Estimated by a model fitted to DFT

At the ML-predicted r2SCAN+rVV10 level, the PtIn2 (110) [Fm-3m]/W (110) [Im-3m] interface shows a work of separation of 3.68 J/m².